Within ML-r2SCAN+rVV10, a neutral Bi vacancy in BiTi2O6 (P-62m) (Bi-rich) is found to have a defect formation energy of 5.05 eV. a film of fcc Ni (111) on cubic GaSb (100), coincidence cell 4 was studied in ML-r2SCAN+rVV10 with HSE06 band edges (remark: this method failed a lab check), where its electron barrier equals 0.64 eV. TiN(001) on MoN(0001) (δ-MoN structure) was studied in ML-r2SCAN+rVV10 (remark: this method failed a lab check), where its work of separation equals 2.59 J/m². Within ML-r2SCAN+rVV10, Cs2TiI6 (Fm-3m) is found to have an energy of formation of -1.33 eV/atom. Within ML-DFT (r2SCAN), Li₃GeSb₃Se₇ (No. 146) is found to have a predicted band gap of 1.28 eV. the In₀.₁₂₅Ga₀.₈₇₅Sb/In₀.₂₅Al₀.₇₅As₀.₅Sb₀.₅ interface, pseudomorphic on In₀.₈₅Ga₀.₁₅As(110) was studied in ML-HSE06 with spin–orbit coupling (remark: this method failed a lab check), where its hole barrier from the first layer into the second equals 0.76 eV. melt-quenched amorphous Hf₃₁.₂Al₃.₈Mg₃O₄₃.₃N₁₈.₆ was studied in ML-DFT (r2SCAN) (remark: a learned potential made the glass), where its static dielectric constant equals 21.0. the (001) Ba₃SrBi₃ surface (No. 14) (from the bulk band edges) was studied in ML-hybrid DFT (HSE06), where its ionization energy equals 2.87 eV.